* Co5Al6 in Immm: ML-DFT-r2SCAN compression modulus 158 GPa
* ScFeCoSi2 in I-4m2: ML-DFT-r2SCAN compression modulus 163 GPa
* Zn4GeS5 in P-1: ML-DFT-r2SCAN compression modulus 57 GPa
* Ba3InY3 in C2/m: ML-DFT-r2SCAN compression modulus 20.5 GPa
* Na2BeF4 in Fd-3m: ML-r2SCAN+rVV10 compression modulus 62 GPa
* AgCd2LaTe2S2 in Cm: ML-r2SCAN+rVV10 compression modulus 48.5 GPa
* MgSe in I-43m: ML-DFT-r2SCAN compression modulus 45.6 GPa
* BiLu2O5 in P21/c: ML-r2SCAN+U compression modulus 128 GPa
* SrNb2Si2 in P4/mmm: ML-DFT-r2SCAN compression modulus 90 GPa
* BiHgO2F in Imma: ML-r2SCAN+rVV10 compression modulus 84 GPa
* Ba3CdNb2O9 in P-3m1: ML-DFT-r2SCAN compression modulus 139 GPa
* ScZr3Be2Ir6 in P6/mmm: ML-DFT-r2SCAN compression modulus 217 GPa
* Zr6ZnFe13W in Imm2: ML-DFT-r2SCAN compression modulus 142 GPa
* Ag2Rh3O8 in C2/m: ML-DFT-r2SCAN compression modulus 118 GPa
* Hf5NbSi4 in P4/m: ML-DFT-r2SCAN compression modulus 161 GPa
* KHf2MgVS8 in C2/c: ML-DFT-r2SCAN compression modulus 25.1 GPa
* InZr2Ta2N5 in I4/mmm: ML-DFT-r2SCAN compression modulus 193 GPa
* YH19C8SO6F3 in R3m: ML-r2SCAN+rVV10 compression modulus 25.4 GPa
* Sr3Mg2Al7 in Imm2: ML-DFT-r2SCAN compression modulus 48.6 GPa
* CuMnAl4Se8 in R3m: ML-r2SCAN+rVV10 compression modulus 78 GPa
* pyrochlore In2Mn2O7: ML-r2SCAN+U compression modulus 219 GPa
* Lu2Te3O12 in C2/c: ML-DFT-r2SCAN compression modulus 116 GPa
* K2H2OBr2 in I4/mmm: ML-r2SCAN+rVV10 compression modulus 18.6 GPa
* Sr3Cu6B3Sb2S13 in I-42m: ML-DFT-r2SCAN compression modulus 63 GPa
* Cu4Hf7Se16 in R-3m: ML-DFT-r2SCAN compression modulus 58 GPa
* Gd3MgAlS7 in P63: ML-DFT-r2SCAN compression modulus 63 GPa
* Ba4Cu3SiPd6 in I-43m: ML-DFT-r2SCAN compression modulus 66 GPa
* GaHfN in P3m1: ML-DFT-r2SCAN compression modulus 148 GPa
* Zn2GaAs6Ru9 in R3m: ML-r2SCAN+rVV10 compression modulus 214 GPa
* Na2MgZrO4 in P422: ML-DFT-r2SCAN compression modulus 109 GPa
* SrAg4Sn in F-43m: ML-DFT-r2SCAN compression modulus 69 GPa
* AgNb2Se4 in R-3m: ML-r2SCAN+D4 compression modulus 57 GPa